* tetragonal CdGa₂SiAs₄ [I-42m]: ML-r²SCAN+rVV10 F_vib including zero-point energy at 50 K 34.6 meV atom⁻¹
* orthorhombic SrTe₂O₇ [Imma]: ML-r²SCAN F_vib including zero-point energy at 50 K 70.2 meV atom⁻¹
* Ac4Cu(SO4)2(OH)6 [P-1]: ML-r²SCAN F_vib including zero-point energy at 50 K 121.1 meV atom⁻¹
* hexagonal Ge₃As₂O₉ [P6₃/m]: ML-r²SCAN+rVV10 F_vib including zero-point energy at 50 K 73.6 meV atom⁻¹
* tetragonal Ba₅OS₄ [I4]: ML-r²SCAN+rVV10 F_vib including zero-point energy at 50 K 24.1 meV atom⁻¹
* trigonal CaCrIrO₆ [P3₂21]: ML-r²SCAN+U F_vib including zero-point energy at 50 K 68.8 meV atom⁻¹
* monoclinic Ba₂Ti₃O₈ [C2/m]: ML-r²SCAN F_vib including zero-point energy at 50 K 61.3 meV atom⁻¹
* orthorhombic LuTeBr [Pmmn]: ML-r²SCAN+rVV10 F_vib including zero-point energy at 50 K 17.8 meV atom⁻¹
* Cs4Re6S13 [C2/c]: ML-r²SCAN+rVV10 F_vib including zero-point energy at 50 K 39.4 meV atom⁻¹
* GaAl2YO6 [R3]: ML-r²SCAN+U F_vib including zero-point energy at 50 K 77.6 meV atom⁻¹
* cubic ScSb [Fm-3m]: ML-r²SCAN+rVV10 F_vib including zero-point energy at 50 K 28.2 meV atom⁻¹
* cubic Ba₂LaYS₆ [Fm-3m]: ML-r²SCAN+U F_vib including zero-point energy at 50 K 26.6 meV atom⁻¹
* monoclinic AgZn₂AlO₄ [P2₁]: ML-r²SCAN F_vib including zero-point energy at 50 K 62.9 meV atom⁻¹
* triclinic Cu₂Al₂TeS₃ [P-1]: ML-r²SCAN F_vib including zero-point energy at 50 K 40.3 meV atom⁻¹
* orthorhombic Au₃Al [Pmmn]: ML-r²SCAN F_vib including zero-point energy at 50 K 18.7 meV atom⁻¹
* monoclinic Mg₂MnY₂S₆ [C2/m]: ML-r²SCAN F_vib including zero-point energy at 50 K 36.6 meV atom⁻¹
* orthorhombic Mg₂YGaS₅ [Cmc2₁]: ML-r²SCAN+rVV10 F_vib including zero-point energy at 50 K 40.7 meV atom⁻¹
* orthorhombic MgIrTeO₆ [Imma]: ML-r²SCAN F_vib including zero-point energy at 50 K 74.3 meV atom⁻¹
* monoclinic LaHfSbO₆ [P2₁/c]: ML-r²SCAN+rVV10 F_vib including zero-point energy at 50 K 65.0 meV atom⁻¹
* La3NiO7 [P212121]: ML-r²SCAN+U F_vib including zero-point energy at 50 K 55.7 meV atom⁻¹
* orthorhombic BaZn₂RhO₅ [Immm]: ML-r²SCAN F_vib including zero-point energy at 50 K 56.4 meV atom⁻¹
* orthorhombic Ti₄NbB₆ [Cmmm]: ML-r²SCAN F_vib including zero-point energy at 50 K 85.0 meV atom⁻¹
* Rb2ZnSn2As2O9 [C2]: ML-r²SCAN F_vib including zero-point energy at 50 K 56.3 meV atom⁻¹
* tetragonal CaMg₂AsN [P4/mmm]: ML-r²SCAN F_vib including zero-point energy at 50 K 47.3 meV atom⁻¹
* tetragonal Ba₃SrMn₂O₈ [I-42m]: ML-r²SCAN F_vib including zero-point energy at 50 K 52.9 meV atom⁻¹
* Cu2CdGeSSe3 [Cm]: ML-r²SCAN+rVV10 F_vib including zero-point energy at 50 K 28.3 meV atom⁻¹
* Ba2ZnTeO6 [Fm-3m]: ML-r²SCAN F_vib including zero-point energy at 50 K 55.2 meV atom⁻¹
* hexagonal NpTl₄AgI₅Br₆ [P-62c]: ML-r²SCAN+rVV10 F_vib including zero-point energy at 50 K 10.2 meV atom⁻¹
* tetragonal SrFeF₄ [I4/mcm]: ML-r²SCAN F_vib including zero-point energy at 50 K 41.9 meV atom⁻¹
* tetragonal Ta₂RuB₂ [I4/mmm]: ML-r²SCAN F_vib including zero-point energy at 50 K 59.7 meV atom⁻¹
* Cu2CdSnTe2Se2 [C2]: ML-r²SCAN+rVV10 F_vib including zero-point energy at 50 K 21.7 meV atom⁻¹
* SnCuSb [P63/mmc]: ML-r²SCAN F_vib including zero-point energy at 50 K 17.3 meV atom⁻¹